Output of a DFT surrogate for possibly hypothetical materials (not calculations).

When a neutral vacancy on the nitrogen sublattice in SrLiHf5N7 in #166 (N-rich) is calculated with ML-r²SCAN, the defect formation enthalpy ΔH_f is 3.99 eV.
We ran ML-r2SCAN+U on a neutral vacancy on the fluorine sublattice in BaCo3F8 in #11 (F-rich) and found that its defect formation enthalpy ΔH_f is 5.43 eV.
When Al with Mn in solid solution (650 K) is calculated with ML-r²SCAN, the grain boundary segregation free energy is -0.09 eV.
We ran ML-r2SCAN+rVV10 on the (102) facet of carbon diselenide in #122 and found that its ionisation energy is 5.31 eV.
When Hf3Ge2/AlGaN2(0001) is calculated with ML-r²SCAN, the interfacial energy γ is 0.41 J/m2.
When LiSbTeSeS in #12 is calculated with ML-r²SCAN, the hole effective mass is 0.48 m0.
We ran ML-r2SCAN with HSE06's shift on amorphous Nb0.56Ti0.22Al0.14Si0.08O2.21 (remark: a learned potential made the glass; this method failed a lab check) and found that its estimated E_g (Tauc) is 4.20 eV.
When Fe3LaO6 in #62 is calculated with ML-HSE, the estimated energy gap is 2.99 eV.
When the (061) facet of WRhIr4 in #65 is calculated with ML-r²SCAN, the surface energy σ is 2.84 J/m2.
We ran ML-r2SCAN+rVV10 on I4/mmm Ba3In2O6(001) on Aea2 Si2CN4(100) (remark: this method failed a lab check) and found that its interface separation energy is 1.42 J/m2.
We ran ML-r2SCAN+rVV10 on Sc3Se in #164 and found that its enthalpy of formation is -0.86 eV per atom.
We ran ML-r2SCAN+rVV10 on Cs4RuH6 in #229 and found that its enthalpy of formation is -0.27 eV per atom.
We ran ML-HSE06 with spin–orbit coupling on the GaSb–InAlAs (75% In) heterointerface, coherently strained to (110)-oriented GaSb (remark: this method failed a lab check) and found that its ΔE_c (second layer relative to the first layer) is -0.73 eV.
When Pd2Te in #12 is calculated with ML-GGA-PBEsol, the rigidity modulus is 29.6 GPa.
When the InAsP (37.5% P)–In0.875Ga0.125As0.6875P0.3125 heterointerface, coherently strained to (001)-oriented InAs is calculated with ML-HSE06 with spin–orbit coupling (remark: this method failed a lab check), the ΔE_c (second layer relative to the first layer) is -0.04 eV.
When amorphous Ge41As27Se32 is calculated with ML-r2SCAN+rVV10 (remark: a learned potential made the glass), the Young's modulus is 35.9 GPa.